Values estimated by a neural network for known or invented materials:

compound; symmetry; system; functional; remark; result
GaAsS4; I-4; -; ML-evGW0; -; estimated electronic band gap 3.56 eV
Zn2HfO4; P4122; (100) surface, from the bulk band edges; ML-r2SCAN; -; E_vac − E_VBM 6.22 eV
BaCa2P2 (barium calcium phosphide); P-3m1; native Ba interstitial; ML-HSE06; further charges may be stable; transition level ε(+1/0) measured from the VBM 2.17 eV
H9C13N8; Aea2; -; ML-r2SCAN+rVV10; -; me* 5.8 m0
a-SiO2-TiO2 (41 mol% TiO2, balance SiO2); -; -; ML-r2SCAN+rVV10; a learned potential made the glass; modulus of elasticity 67 GPa
Mn2SnH6F3; P-3m1; -; ML-r2SCAN+U and HSE06; -; ε_inf 3.42
Zr7SnO16 (zirconium tin oxide); P1; -; ML-r2SCAN; -; ε_inf 4.84
AlSb24As7S48; Cm; -; ML-r2SCAN+rVV10; -; average linear thermal expansivity at room temperature 14.8 ×10⁻⁶ K⁻¹